* Ba8Zr3CO16 (Immm): ML-PBE0 static εr 28.7
* K8CuI4Cl6 (P-1): ML-r2SCAN and r2SCAN+rVV10 static εr 5.89
* Mg2TiGeO6 (R3): ML-r²SCAN static εr 16.8
* SrGaH5 (Pnnm): ML-r²SCAN static εr 10.8
* EuBi2O4Cl (P-1): ML-r2SCAN and HSE06 static εr 24.0
* PtLa2Ti4S12 (Amm2): ML-HSE static εr 25.3
* CsLiCrFeO4 (Imma): ML-r2SCAN+U and PBEsol+U static εr 12.8
* CaAuGaO4 (Pna2_1): ML-r2SCAN and HSE06 static εr 9.3
* NiNbO2N (Pm): ML-r²SCAN static εr 27.2
* Ca6AlN5 (P6_3/mcm): ML-r²SCAN static εr 13.4
* Ag2HF3 (P-1): ML-r2SCAN+rVV10 and HSE06 static εr 7.7
* Ga4CO4 (Cmc2_1): ML-r²SCAN static εr 7.8